compound	symmetry	theory	effective mass of electrons [m₀]
LuP₅O₁₄	C2/c, monoclinic	ML-r²SCAN	0.53